Surrogate-model predictions

crystal & method & remark & W_sep [J m-2] \\
\hline
ZrB₂ (11-20)/LiCl (100) interface & ML-r²SCAN+rVV10 & this method failed a lab check: work of separation & 1 \\
hexagonal BN (0001)/trigonal La₂O₃ (0001) interface & ML-r²SCAN+rVV10 & - & 0.4 \\
Pm-3m Fe4N(111) on Cmce CoGe2(110) & ML-r²SCAN+rVV10 & - & 3.9 \\
Fm-3m Pt(110) on R-3m RbTmO2(10-14) & ML-r²SCAN+rVV10 & this method failed a lab check: work of separation & 1.4 \\
R3m Sb2TeSe2(0001) on P42/mnm MgF2(101) & ML-r²SCAN+rVV10 & - & 0.2 \\
Ag₃Sn (001)/ScVO₄ (110) interface & ML-r²SCAN+rVV10 & this method failed a lab check: work of separation & 0.5 \\
R-3m NaScO2(0001) on P63mc ZnO(0001)A & ML-r²SCAN+rVV10 & - & 1.5 \\
Mo (110)/ZnF₂ (110) interface & ML-r²SCAN+rVV10 & this method failed a lab check: work of separation & 1.2 \\